Estimates, from a fitted model

For each compound: ML-estimated thermal conductivity κ [W/m·K]; ML-estimated formation enthalpy [eV/atom]; ML-estimated volume per atom [Å³]; ML-estimated incompressibility [gigapascals]; ML-estimated highest phonon frequency [cm⁻¹]
NiNa2S2O6 (#19) = 2.4, -1.65, 13.00, 42, 1061
barium neodymium manganese oxide (Ba6Nd2Mn4O17) = 1.5, -2.83, 14.50, 110, 699
Heusler SiMnNi2 = 27, -0.44, 11.62, 170, 298
tin nickel phosphide (Sn3NiP4) = 15, -0.20, 20.2, 79, 342
bismuth telluride (Bi0.97Te0.03) = 7.5, 0.00, 34.4, 36, 103
W4Y4LaNaO20 = 2.7, -3.04, 12.88, 130, 877
nickel antimonide (Ni3Sb4) = 34, -0.26, 18.56, 110, 258
zinc beryllium magnesium sulfide (Zn0.84Be0.04Mg0.12S) = 4.7, -1.12, 19.83, 77, 461
Sr4YBi3O10 = 1.2, -2.44, 17.25, 60, 660
rubidium terbium tin bromide (RbTb2Sn2Br11) = 0.39, -1.63, 33.0, 17, 185
Ag3LiAs2Se5 = 0.33, -0.30, 22.8, 32, 321
potassium lanthanum lutetium fluoride (KLa0.26Lu0.74F4) = 2.4, -4.00, 14.91, 59, 443
rubidium tantalum nickel oxide (RbTa3NiO9) = 2.2, -2.75, 13.41, 130, 934
Y2Hf2SiO9 = 2.5, -3.77, 12.09, 180, 947
Tl3SbSe4 = 0.36, -0.30, 29.7, 20, 219
lithium chlorate (LiClO3) = 1.7, -0.78, 12.67, 27, 997